At the ML-r2SCAN meta-GGA level, VAu2 on ZnO(000-1) shows an interfacial energy per unit area (γ_int) of 0.08 J m-2. According to ML-r2SCAN meta-GGA, CdS(000-1) with a MgEr overlayer has an interfacial energy per unit area (γ_int) of -2.92 J m-2. According to ML-r2SCAN meta-GGA, ZnS(110) with a Zr3Au overlayer has an interfacial energy per unit area (γ_int) of -0.62 J m-2. According to ML-r2SCAN meta-GGA, Ni2In3 on Si(110), with segregated Al has an interfacial energy per unit area (γ_int) of 0.69 J m-2. According to ML-r2SCAN meta-GGA, AlP(001) with a Ta3Sn overlayer has an interfacial energy per unit area (γ_int) of 0.90 J m-2. According to ML-r2SCAN meta-GGA, CdZnTe2(001) with an Ir2Si overlayer has an interfacial energy per unit area (γ_int) of 1.19 J m-2. At the ML-r2SCAN meta-GGA level, VSi2 on F-terminated diamond(001) shows an interfacial energy per unit area (γ_int) of -1.86 J m-2. At the ML-r2SCAN meta-GGA level, GaN(000-1) with a CoAl overlayer shows an interfacial energy per unit area (γ_int) of 1.11 J m-2. According to ML-r2SCAN meta-GGA, RhGe on β-Ga2O3(100) has an interfacial energy per unit area (γ_int) of 1.83 J m-2. According to ML-r2SCAN meta-GGA, TaCr2 on CdZnTe2(001) has an interfacial energy per unit area (γ_int) of 1.22 J m-2. According to ML-r2SCAN meta-GGA, Si(110) with a HfGa2 overlayer has an interfacial energy per unit area (γ_int) of 0.84 J m-2. According to ML-r2SCAN meta-GGA, Nb4N5 on ZnS(110) has an interfacial energy per unit area (γ_int) of 1.46 J m-2. At the ML-r2SCAN meta-GGA level, PdCu on Si(111), with segregated Zr shows an interfacial energy per unit area (γ_int) of -0.95 J m-2. According to ML-r2SCAN meta-GGA, Ga2AsP(110) with a ZrSi overlayer has an interfacial energy per unit area (γ_int) of 0.58 J m-2. At the ML-r2SCAN meta-GGA level, O-terminated diamond(110) with a LaSi overlayer shows an interfacial energy per unit area (γ_int) of -3.49 J m-2. At the ML-r2SCAN meta-GGA level, SiGe(001) with a Ru2Si overlayer shows an interfacial energy per unit area (γ_int) of 0.21 J m-2. At the ML-r2SCAN meta-GGA level, InAlP2(001) with a Cr3Ge overlayer shows an interfacial energy per unit area (γ_int) of 1.41 J m-2. According to ML-r2SCAN meta-GGA, 4H-SiC(000-1) with a ScGe overlayer has an interfacial energy per unit area (γ_int) of 1.72 J m-2. At the ML-r2SCAN meta-GGA level, AlP(001) with a PdTe2 overlayer shows an interfacial energy per unit area (γ_int) of 0.70 J m-2. According to ML-r2SCAN meta-GGA, La3In on GaN(0001) has an interfacial energy per unit area (γ_int) of -0.27 J m-2. At the ML-r2SCAN meta-GGA level, AlSb(001) with a TiAl2 overlayer shows an interfacial energy per unit area (γ_int) of 1.22 J m-2. At the ML-r2SCAN meta-GGA level, 6H-SiC(0001) with a CoSi2 overlayer shows an interfacial energy per unit area (γ_int) of 1.74 J m-2. At the ML-r2SCAN meta-GGA level, Si(111) with a Ta3Au overlayer, with segregated Cl shows an interfacial energy per unit area (γ_int) of 0.38 J m-2. According to ML-r2SCAN meta-GGA, Si(111) with a EuSi2 overlayer, with segregated Pt has an interfacial energy per unit area (γ_int) of -0.06 J m-2. At the ML-r2SCAN meta-GGA level, O-terminated diamond(111) with a Na overlayer shows an interfacial energy per unit area (γ_int) of -2.99 J m-2. At the ML-r2SCAN meta-GGA level, BAs(001) with an OsO2 overlayer shows an interfacial energy per unit area (γ_int) of -2.19 J m-2. According to ML-r2SCAN meta-GGA, BP(110) with a ScCo overlayer has an interfacial energy per unit area (γ_int) of 0.51 J m-2. According to ML-r2SCAN meta-GGA, 3C-SiC(001) with a HfN overlayer has an interfacial energy per unit area (γ_int) of 0.91 J m-2. According to ML-r2SCAN meta-GGA, NbGa3 on AlGaAs2(001) has an interfacial energy per unit area (γ_int) of 1.09 J m-2. According to ML-r2SCAN meta-GGA, InP(110) with a LuSi overlayer has an interfacial energy per unit area (γ_int) of -0.25 J m-2. According to ML-r2SCAN meta-GGA, O-terminated diamond(001) with a Ni2In overlayer has an interfacial energy per unit area (γ_int) of -1.92 J m-2. At the ML-r2SCAN meta-GGA level, AlSb(001) with a C49-TiSi2 overlayer shows an interfacial energy per unit area (γ_int) of 1.19 J m-2.